Learned estimates of DFT results for possibly hypothetical materials (not calculations).

ML-r²SCAN predicts that a neutral nitrogen vacancy defect in AgNbN2 (space group P4/mmm) has a M_tot(with vacancy) − M_tot(pristine) of -0.011 μ_B.